* Ni7SnO12 (space group Fmm2): ML-r2SCAN resistivity at 300 K 44.4 μΩ cm
* Zn2InHg9 (space group Cmm2, no. 35): ML-PBEsol + SOC resistivity at 300 K 40.1 μΩ cm
* SmGd3Co6Sn4Ru2 (space group Fmmm): ML-PBEsol resistivity at 300 K 99 μΩ cm
* Ti4NbFe5 (space group P4/mmm, no. 123): ML-r2SCAN resistivity at 300 K 12.7 μΩ cm
* LaFe4Al8 (space group I4/mmm, no. 139): ML-PBEsol resistivity at 300 K 34.4 μΩ cm
* Y2MgPd3 (space group P-3m1, no. 164): ML-r2SCAN resistivity at 300 K 24.0 μΩ cm
* Hf4Pd5 (space group I4/mmm, no. 139): ML-PBEsol resistivity at 300 K 27.6 μΩ cm
* Al17Zn15Cu5Ni (space group Pm): ML-r2SCAN resistivity at 300 K 11.1 μΩ cm
* Cs9Ba2Ag3O4 (space group Pm-3m, no. 221): ML-r2SCAN resistivity at 300 K 65 μΩ cm
* Tm5TiV2Sb4 (space group I4mm): ML-r2SCAN resistivity at 300 K 83 μΩ cm
* LuHfGa2 (space group P4/mmm): ML-r2SCAN resistivity at 300 K 23.0 μΩ cm
* NaFe2Ru6O14 (space group Cmcm): ML-PBEsol resistivity at 300 K 129 μΩ cm
* Ca2ZnGe3 (space group P63/mmc, no. 194): ML-PBEsol resistivity at 300 K 59 μΩ cm
* Cu2Au3In (space group Cmmm, no. 65): ML-PBEsol + SOC resistivity at 300 K 8.1 μΩ cm
* Y3SnC (space group Pm-3m): ML-PBEsol + SOC resistivity at 300 K 31.1 μΩ cm
* W2RhPt3 (space group Cm, no. 8): ML-r2SCAN resistivity at 300 K 32.6 μΩ cm